Rough figures, taken from calculations and perturbed at random

approximate HSE06 predicts that La on Zr's site next to Mg on Zr's site in monoclinic ZrO2 (P21/c) (remark: the host may rearrange around La_Zr–Mg_Zr(+1); a lower state of La_Zr–Mg_Zr(+1) may be missing; the host may rearrange around La_Zr(+2); the host may rearrange around Mg_Zr(+2)) has a binding energy (positive if they attract) (Fermi level at the host's own trapped hole's level) of 0.71 eV.
approximate HSE06 gives a pair made of Ca incorporated on the Al sublattice and Ga incorporated on the Al sublattice in alpha-alumina (R-3c) (remark: some electrons of Ca_Al–Ga_Al(-3) may be the host's own; some electrons of Ga_Al(-2) may be the host's own) a binding energy (positive if they attract) (Ca_Al(-1) + Ga_Al(-2) → Ca_Al–Ga_Al(-3)) of -0.41 eV.
approximate HSE06 predicts that a vacancy of Hf next to interstitial H in HfZrO4 (Pc) (an ordered alloy) (remark: the host may rearrange around v_Hf–H_i(0); v_Hf(0) can rearrange into a lower defect; the host may rearrange around v_Hf(0); v_Hf can rearrange into a lower defect) has a binding energy (positive if they attract) (between neutral defects) of 5.49 eV.
approximate HSE06 predicts that a pair made of Al incorporated on the Zn sublattice and Li incorporated on the Zn sublattice in monoclinic IGZO (P2/m) (atomically ordered alloy) has a binding energy (positive if they attract) (Fermi level at the conduction band's bottom) of 0.51 eV.
approximate HSE06 predicts that a pair made of O incorporated on the N sublattice and S incorporated on the N sublattice in gallium nitride has a binding energy (positive if they attract) (between neutral defects) of -0.69 eV.
approximate HSE06 gives a pair made of La incorporated on the Ca sublattice and La incorporated on the Ca sublattice in cubic calcium fluoride a binding energy (positive if they attract) (Fermi level at mid-gap) of -0.23 eV.
approximate HSE06 gives a pair made of Sc incorporated on the Hf sublattice and Sr incorporated on the Hf sublattice in monoclinic hafnium oxide (remark: the host may rearrange around Sc_Hf–Sr_Hf(0); the host may rearrange around Sr_Hf(+1)) a binding energy (positive if they attract) (Sc_Hf(-1) + Sr_Hf(+1) → Sc_Hf–Sr_Hf(0)) of 0.79 eV.
approximate HSE06 gives a pair made of Be incorporated on the B sublattice and C incorporated on the N sublattice in h-boron nitride (P63/mmc) a binding energy (positive if they attract) (Be_B(0) + C_N(+1) → Be_B–C_N(+1)) of 0.85 eV.
approximate HSE06 gives B on Ga's site next to interstitial H in zinc-blende GaAs (F-43m) a binding energy (positive if they attract) (Fermi level at the valence band's top) of 0.07 eV.
approximate HSE06 gives B on Si's site next to Mg on Si's site in β-Si3N4 (P63/m) a binding energy (positive if they attract) (between neutral defects) of 1.32 eV.
approximate HSE06 predicts that a pair made of a substitutional C impurity and the F interstitial in germanium has a binding energy (positive if they attract) (C_Ge(0) + F_i(+1) → C_Ge–F_i(+1)) of 0.96 eV.
approximate HSE06 predicts that a N-vacancy complex in silicon has a binding energy (positive if they attract) (N_Si(0) + v_Si(0) → N_Si–v_Si(0)) of 2.56 eV.
approximate HSE06 predicts that a pair made of Ge incorporated on the Y sublattice and Si incorporated on the Y sublattice in C-type yttrium oxide (remark: some electrons of Ge_Y(-3) may be the host's own; some electrons of Si_Y(-2) may be the host's own) has a binding energy (positive if they attract) (Fermi level at the conduction band's bottom) of -0.34 eV.
approximate HSE06 predicts that a pair made of Mg incorporated on the In sublattice and Mg incorporated on the In sublattice in indium phosphide (remark: the host may rearrange around Mg_In–Mg_In(0)) has a binding energy (positive if they attract) (Mg_In(-1) + Mg_In(-1) + 2 h⁺ → Mg_In–Mg_In(0)) of -0.28 eV.
approximate HSE06 gives Ag on Zn's site next to Cl on S's site in zinc-blende ZnS (F-43m) a binding energy (positive if they attract) (between neutral defects) of 3.77 eV.
approximate HSE06 gives a pair made of Nb incorporated on the W sublattice and a W monovacancy in 2H-tungsten disulfide (P63/mmc) a binding energy (positive if they attract) (Nb_W(-1) + v_W(-1) → Nb_W–v_W(-2)) of -0.33 eV.